Properties predicted by machine learning (not simulated directly):

Within ML-r²SCAN with HSE06's shift, a-SrCaON (35.7 at.% Sr, 18.4 at.% Ca, 29.9 at.% O and 16.1 at.% N) (remark: a learned potential made the glass; this method failed a lab check) is found to have a predicted Tauc gap of 2.37 eV.
a-SiTaLaON (29.7 at.% Si, 2.9 at.% Ta, 3.2 at.% La, 50.1 at.% O and 14.1 at.% N) was studied in ML-HSE06 hybrid DFT (remark: a learned potential made the glass), where its predicted gap with tail states equals 4.08 eV.
TlMn4S8 in R-3m, no. 166 was studied in ML-HSE06 hybrid DFT, where its predicted band gap equals 0.00 eV.
BaSnIrO6 in P-31c, no. 163 was studied in ML-r²SCAN and HSE06, where its electronic permittivity equals 4.75.
The (001) surface of Hg2Ca3Se5 in I-4m2 (from the bulk band edges) was studied in ML-HSE06 hybrid DFT, where its ionization energy equals 6.09 eV.
Within ML-GW (G0W0 from r²SCAN), ordered Ba1.5Ca1.5Al0.5In0.5O5 in I41/a, no. 88 is found to have a predicted band gap of 5.32 eV.
Iron on the cobalt site in titanium cobalt antimonide (TiCoSb) in F-43m, no. 216 was studied in an ML model of the study of a defect (r²SCAN, against HSE06's band edges) (remark: further charges may be stable), where its defect's formation energy in mid-gap, under the growth that favours it equals 0.27 eV.
Within an ML model of a learned potential, amorphous Ge20As15Te45Se20 is found to have a density of 4.92 g/cm³.
Beryllium on the boron site in magnesium boron nitride (Mg3BN3) in P4/mmm, no. 123 (in the growth that favours it most) was studied in ML-r²SCAN with HSE06 band edges (remark: further charges may be stable), where its formation energy with Fermi level in mid gap equals 0.31 eV.
Within ML-RPBE, the (112) surface of Nd4Te2Pt2SO11 in P1 is found to have an adsorption energy of O by RPBE of 1.35 eV.
K2PaUS6 in P4/mmm, no. 123 was studied in ML-HSE06 hybrid DFT, where its electronic permittivity equals 7.38.
Within ML-HSE06 hybrid DFT, Ba2H3Cl in P-3m1, no. 164 is found to have a predicted band gap of 3.12 eV.
Within ML-r2SCAN meta-GGA, C16H13NO6W in P-1 is found to have a mean lattice thermal conductivity with one isotope of each element at 300 K by the Boltzmann equation in r2SCAN of 1.38 W/(m K).
Within ML-r²SCAN+rVV10, calcium indate (CaIn2O4) in P-31m, no. 162 is found to have a mean electron effective mass of 0.29 m_e.
Within ML-r²SCAN+U, a neutral oxygen monovacancy in FeB3O6 in P63/mmc, no. 194 (O-rich) is found to have a formation energy of 4.82 eV.
Sc2Ti3AlZn in P-31m, no. 162 was studied in ML-r2SCAN meta-GGA, where its plasma frequency equals 1.64 eV.